1. TaN(10-11) [P-62m] grown on chalcopyrite MgGeP2(001), coincidence cell 2: ML-r2SCAN+rVV10 (remark: this method failed a lab check) W_sep 2.16 J/m²
2. Y6Lu4Ge5S15O10 [P21]: ML-HSE06 estimated bandgap 3.34 eV
3. Bi2NiPtO6 [R3]: ML-r2SCAN+U (remark: without LO-TO splitting) top zone-centre optical mode 628 cm^-1
4. Ga2CdSiP4 [I-42m, No. 121]: ML-HSE06 estimated bandgap 2.21 eV
5. KTa0.5Sb0.5O3/SrZr0.75Hf0.25O3 on Sr0.5Pb0.5TiO3(001): an ML model of a dielectric-dependent hybrid+SOC (remark: this method failed a lab check) hole barrier from KTa0.5Sb0.5O3 into SrZr0.75Hf0.25O3 -0.26 eV
6. Cu3Nb on amorphous SiO2: ML-r2SCAN (remark: a learned potential made the glass; this method failed a lab check) effective metal work function 4.03 eV
7. LuCrO4 [I4122]: ML-r2SCAN+U E_form -2.79 eV atom⁻¹
8. Mg2Cu3Zn [P-3m1], (12-34) surface: ML-r2SCAN γ_surf 1.23 J/m²
9. NiZr5Sb3 [P63/mcm, No. 193], Ni and Sb on each other's sites, charge: 0: ML-r2SCAN swap energy ΔE_swap for two nearby atoms 1.98 eV
10. amorphous SiO2/HfO2 interface modified by an oxide layer of 75 at.% Ge and 25 at.% Rb on a cation basis: ML-r2SCAN (remark: a learned potential made the glass; this method failed a lab check; the HfO2 is largely crystalline) Vt shift -0.700 V
11. Tl2Pu3RbI18 [I41/amd, No. 141]: ML-r2SCAN+rVV10 bulk modulus 13.8 GPa
12. InPtMgSc [F-43m, No. 216], (110) slab: an ML model of the study of adsorption in HSE06+D4 (starting from r2SCAN's structures) ΔE_ads(OH) at the HSE06-D4 level -2.02 eV